Estimates, from a fitted model

Table. ML-estimated band gap [electron volts].
Cs2CdGeO4 (space group #31): 3.82
La2HgS4: 2.26
Pt0.4Si0.6O2 (space group #136): 2.71
Cs2MgSi3S8: 4.11
Ti0.99P0.01O2: 3.20
KPS6: 2.88
Ga0.83Sb1.17Se0.006: 0.57
CuCd2InS3.2O0.8: 1.49
Al0.52Ga0.48N: 4.59
Zn0.9Ga0.1P0.1Te0.9: 1.72
Br0.8Cl0.2Sb: 1.27
InGeSbSe: 0.58
Ag2SnTe3: 0.23
Na0.8K1.2LaBr5 (space group #62): 5.12
BaScBO3F2: 5.86
NaLaRu2Se6: 0.31
Al1.7Tl0.3S2.6: 3.26
AsAuBaS4: 2.19
Hg3S2IBr: 2.33
LuN3O9: 4.56
As0.25P0.75MoO5: 2.07
SrSn2S4.75Se0.25: 2.04
NaEu2CuSe4: 1.05
CaPr2CdS5: 2.34
Ca0.29Fe0.71CO3 (space group #167): 3.43
MgSiH2O4: 7.45
GaAs0.41Sb0.59: 0.72
AlAs4Se8: 1.49
MgO0.98S0.02: 7.49
CoAgSe2 (space group I-42d): 0.53
BiCl0.9I0.1O: 2.74
Co2.25Mn0.75O4: 1.36